Estimates for ideal, clean interfaces

Crystal	Theory	Remark	Work of separation [J m⁻²]
film of Pd₃Te₂(110) on RhTe(101̄1)	ML-estimated r2SCAN+rVV10	-	1.7
film of Pd(111) on Mo(110)	ML-estimated r2SCAN+rVV10	-	5.1
film of ZnGa₂Te₄(100) on MgSiAs₂(101)	ML-estimated r2SCAN+rVV10	-	0.5
film of Co₂MnGa(110) on IrGe₄(101̄1)	ML-estimated r2SCAN+rVV10	-	2.7
P-3m1 PtSe2(0001) on I4/mmm TiH2(101)	ML-estimated r2SCAN+rVV10	-	0.8
film of Hf₅Si₃(101̄1) on Bi(0001)	ML-estimated r2SCAN+rVV10	-	1.6
film of YB₂(101̄1) on trigonal GeO₂(101̄1)	ML-estimated r2SCAN+rVV10	this method failed a lab check: work of separation	3.1
film of BaS(100) on Bi₁₂GeO₂₀(100)	ML-estimated r2SCAN+rVV10	-	0.8
film of LaOBr(001) on Sb₂Se₃(100)	ML-estimated r2SCAN+rVV10	-	0.2
film of Cu₃Ge(100) on TmTl(111)	ML-estimated r2SCAN+rVV10	-	2.2
film of AlF₃(011̄2) on MgSb₂O₆(101)	ML-estimated r2SCAN+rVV10	-	1.7
film of Bi₂Ru₂O₇(110) on Cu(100)	ML-estimated r2SCAN+rVV10	-	1.9